Estimates, from a fitted model

For each compound: ML-estimated shear modulus μ [GPa]; ML-estimated Debye characteristic temperature [kelvins]; ML-estimated formation enthalpy [eV atom⁻¹]; ML-estimated polycrystalline bulk modulus [GPa]
PdGeRu₂ is 84, 328, -0.22, 235
AsIrGa is 60, 265, -0.45, 156
Al-Co-Sn compound Al₂CoSn is 57, 389, -0.31, 110
ErTi4Al8 (I4/mmm) is 77, 531, -0.45, 104
Te₄B₃ is 14.1, 189, 0.05, 21.8
Mo₂SnO₆ (molybdenum tin oxide) is 85, 531, -1.98, 198
As₀.₀₈P₀.₉₂ is 21.6, 305, -0.04, 26.3
Mg-Fe-Pd compound MgFePd₂ is 44.7, 288, -0.44, 132
Pr5Si3Ni is 29.4, 243, -0.71, 63
Mn₂.₄₃Fe₀.₄₇Ca₀.₀₆Sr₀.₀₆Al₁.₉₈Si₃O₁₂ is 97, 726, -2.93, 178
Er₂Ti₃MoO₁₂ (erbium titanium molybdenum oxide) is 57, 445, -3.22, 162
LiAlTi₂O₆ (lithium aluminum titanium oxide) is 78, 667, -3.20, 136
FeP₇ (iron phosphide) is 94, 650, -0.28, 109
Mg₁.₉Zn₀.₁Si₀.₄₉Sn₀.₅Bi₀.₀₁ is 37.5, 405, -0.24, 48.4
Mg₃Al₂Si₂.₅Ge₀.₅O₁₂ is 92, 770, -3.18, 166
Ga₀.₀₅Al₀.₉₅N (gallium aluminum nitride) is 128, 926, -1.60, 208